Estimated by a model fitted to DFT

{"formula": "wurtzite gallium nitride", "case": "Si-P pair (Si_N–P_N)", "xc": "ML-HSE06", "remark": "shallow levels aren't counted", "double donor level (2+/+) above E_v [eV]": 0.64}
{"formula": "monoclinic ordered Hf₀.₅Zr₀.₅O₂", "sg": "Pc", "case": "Se-Se pair (Se_O–Se_O), atomically ordered alloy", "xc": "ML-predicted HSE06", "remark": "shallow levels aren't counted", "transition level (0/2−) above E_v [eV]": 5.34}
{"formula": "HfO2", "sg": "Pca21", "case": "interstitial N next to interstitial vanadium (V, which isn't a vacancy)", "xc": "surrogate HSE06", "remark": "shallow levels aren't counted", "acceptor level (0/−) above E_v [eV]": 4.53}
{"formula": "ZrSiO4", "sg": "I41/amd", "case": "Ta on Si's site next to a vacancy of Si", "xc": "surrogate HSE06", "remark": "shallow levels aren't counted", "transition level (0/3−) above E_v [eV]": 2.74}
{"formula": "wurtzite AlN", "sg": "P63mc", "case": "Mg on Al's site next to Se on N's site", "xc": "estimated HSE06", "remark": "shallow levels aren't counted", "triple donor level (3+/2+) above E_v [eV]": 0.48}
{"formula": "monoclinic zirconia", "case": "vacancy-Sr pair (V_Zr–Sr_Zr)", "xc": "surrogate HSE06", "remark": "shallow levels aren't counted", "transition level (2−/4−) above E_v [eV]": 2.2}
{"formula": "β-gallium oxide", "case": "Li-C pair (Liᵢ–C_Ga)", "xc": "ML-estimated HSE06", "remark": "shallow levels aren't counted", "transition level (2+/0) above E_v [eV]": 3.91}
{"formula": "β-silicon nitride", "case": "vacancy-Sn pair (V_N–Sn_Si)", "xc": "surrogate HSE06", "remark": "shallow levels aren't counted", "donor level (+/0) above E_v [eV]": 2.56}
{"formula": "h-BN", "sg": "P63/mmc", "case": "Ba on B's site next to Y on B's site", "xc": "estimated HSE06", "remark": "shallow levels aren't counted", "double donor level (2+/+) above E_v [eV]": 0.42}
{"formula": "sinoite (disilicon dinitride oxide)", "case": "F-Be pair (Fᵢ–Be_Si)", "xc": "ML-HSE06", "remark": "shallow levels aren't counted", "acceptor level (0/−) above E_v [eV]": 0.87}
{"formula": "bixbyite indium oxide", "sg": "Ia-3", "case": "I-F pair (I_O–F_O)", "xc": "estimated HSE06", "remark": "shallow levels aren't counted", "transition level (4+/2+) above E_v [eV]": 0.28}
{"formula": "sapphire (alumina)", "case": "F-Mg pair (Fᵢ–Mg_Al)", "xc": "ML-HSE06", "remark": "shallow levels aren't counted", "double acceptor level (−/2−) above E_v [eV]": 2.47}
{"formula": "4H-SiC", "sg": "P63mc", "case": "Li on C's site next to Ti on Si's site", "xc": "ML-predicted HSE06", "remark": "shallow levels aren't counted", "double acceptor level (−/2−) above E_v [eV]": 2.1}
{"formula": "cubic diamond (carbon)", "case": "Y-Mg pair (Y_C–Mg_C)", "xc": "ML-predicted HSE06", "remark": "shallow levels aren't counted", "donor level (+/0) above E_v [eV]": 2.04}
{"formula": "zinc-blende gallium phosphide", "case": "Zn-Li pair (Zn_Ga–Li_Ga)", "xc": "ML-predicted HSE06", "remark": "shallow levels aren't counted", "acceptor level (0/−) above E_v [eV]": 0.15}
{"formula": "HfSiO4", "sg": "I41/amd", "case": "Te on O's site next to interstitial N", "xc": "surrogate HSE06", "remark": "shallow levels aren't counted", "acceptor level (0/−) above E_v [eV]": 3.43}
{"formula": "2H-tungsten diselenide", "sg": "P6₃/mmc", "case": "K-vacancy pair (Kᵢ–V_Se)", "xc": "estimated HSE06", "remark": "shallow levels aren't counted", "donor level (+/0) above E_v [eV]": 0.7}
{"formula": "diamond-cubic germanium", "sg": "Fd-3m", "case": "Zn-Ba pair (Zn_Ge–Ba_Ge)", "xc": "surrogate HSE06", "remark": "shallow levels aren't counted", "donor level (+/0) above E_v [eV]": 0.13}
{"formula": "2H-MoS2", "sg": "P63/mmc", "case": "Cu on Mo's site next to Sn on Mo's site", "xc": "ML-predicted HSE06", "remark": "shallow levels aren't counted", "acceptor level (0/−) above E_v [eV]": 0.04}
{"formula": "Cu2O", "sg": "Pn-3m", "case": "F on O's site next to Li on Cu's site", "xc": "ML-estimated HSE06", "remark": "shallow levels aren't counted", "acceptor level (0/−) above E_v [eV]": 1.11}
{"formula": "diamond cubic silicon", "sg": "Fd-3m", "case": "Pd-N pair (Pd_Si–N_Si)", "xc": "estimated HSE06", "remark": "shallow levels aren't counted", "donor level (+/0) above E_v [eV]": 0.42}
{"formula": "C-type yttrium oxide", "case": "P-Ga pair (P_O–Ga_O)", "xc": "ML-estimated HSE06", "remark": "shallow levels aren't counted", "acceptor level (0/−) above E_v [eV]": 3.94}
{"formula": "α-quartz SiO2", "sg": "P3221", "case": "Hf on Si's site next to Y on Si's site", "xc": "estimated HSE06", "remark": "shallow levels aren't counted", "donor level (+/0) above E_v [eV]": 1.18}
{"formula": "InGaZnO4", "sg": "P2/m", "case": "Sn on In's site next to interstitial N, an ordered alloy", "xc": "estimated HSE06", "remark": "shallow levels aren't counted", "triple donor level (3+/2+) above E_v [eV]": 0.7}
{"formula": "tungstenite (tungsten disulfide)", "sg": "P6₃/mmc", "case": "F-Sn pair (Fᵢ–Sn_W)", "xc": "ML-predicted HSE06", "remark": "shallow levels aren't counted", "triple acceptor level (2−/3−) above E_v [eV]": 1.01}
{"formula": "rhombohedral lanthanum aluminate", "case": "Ta-Hf pair (Ta_La–Hf_La)", "xc": "ML-estimated HSE06", "remark": "shallow levels aren't counted", "donor level (+/0) above E_v [eV]": 4.75}